Machine-learning estimates, not calculations

ML-r2SCAN+rVV10 predicts that Hf5Ge3(10-11) on a Zr3AlN(001) substrate has a work of separation of 2.91 J/m².

ML-r2SCAN+rVV10 predicts that V6C5(0001) on a Cs(111) substrate has a work of separation of 1 J/m².

ML-r2SCAN+rVV10 predicts that MoO3(100) on an YScO3(001) substrate has a work of separation of 0.8 J/m².

ML-r2SCAN+rVV10 predicts that NiMnSb(110) on an As2S3(010) substrate (remark: this method failed a lab check: work of separation) has a work of separation of 1.27 J/m².

ML-r2SCAN+rVV10 predicts that Hf3Al3C5(0001) on a RuTe2(111) substrate (remark: this method failed a lab check: work of separation) has a work of separation of 2.01 J/m².

ML-r2SCAN+rVV10 predicts that NaCl(110) on a RbPrSe2(10-14) substrate has a work of separation of 0.38 J/m².

ML-r2SCAN+rVV10 gives La10Si8O3(10-10) on a BaTiF6(01-12) substrate (remark: this method failed a lab check: work of separation) a work of separation of 1.05 J/m².

ML-r2SCAN+rVV10 predicts that TbPO4(100) on a tetragonal HfO2(101) substrate has a work of separation of 1.61 J/m².

ML-r2SCAN+rVV10 gives VH2(110) on a PdHg(111) substrate a work of separation of 2.3 J/m².

ML-r2SCAN+rVV10 gives F-43m NiMnSb(111) on R-3 SbI3(0001) (remark: this method failed a lab check: work of separation) a work of separation of 1.03 J/m².

ML-r2SCAN+rVV10 predicts that TbMg(100) on a Ca(110) substrate has a work of separation of 1.48 J/m².

ML-r2SCAN+rVV10 predicts that R-3m Sb(01-15) on I4/mcm Mo5Ge3(101) has a work of separation of 2.13 J/m².

ML-r2SCAN+rVV10 predicts that SrSnO3(101) on a NdB3O6(10-1) substrate has a work of separation of 1.42 J/m².

ML-r2SCAN+rVV10 gives Fd-3m TiW(110) [bcc (110)] on F-43m BP(110) (remark: this method failed a lab check: work of separation) a work of separation of 4.52 J/m².

ML-r2SCAN+rVV10 gives Sn(100) on a RuAl(100) substrate a work of separation of 4.44 J/m².

ML-r2SCAN+rVV10 gives Pt5Se4(001) on a SiGe(110) substrate (remark: this method failed a lab check: work of separation) a work of separation of 1.6 J/m².

ML-r2SCAN+rVV10 gives LiBr(110) on a rhombohedral Ga2O3(01-12) substrate a work of separation of 0.58 J/m².

ML-r2SCAN+rVV10 gives a Ru(0001) coating on W2C(101) (remark: this method has passed no lab check, and failed one on pairs that react) a work of separation of 4.87 J/m².

ML-r2SCAN+rVV10 gives LaRh(010) on an Yb(100) substrate a work of separation of 1.45 J/m².

ML-r2SCAN+rVV10 gives Fm-3m Rh(110) on Pm-3m ScRh3(100) a work of separation of 4.44 J/m².

ML-r2SCAN+rVV10 predicts that cubic CdS(100) on a Sc2O2S(0001) substrate has a work of separation of 0.43 J/m².

ML-r2SCAN+rVV10 predicts that P-3m1 Er2O2Se(01-11) on Pbcn MgNb2O6(100) has a work of separation of 0.86 J/m².

ML-r2SCAN+rVV10 predicts that BiTi8O7(010) on a NdMg2(111) substrate has a work of separation of 1.88 J/m².

ML-r2SCAN+rVV10 predicts that LaTe(100) on a PbCl2(001) substrate (remark: this method failed a lab check: work of separation) has a work of separation of 0.58 J/m².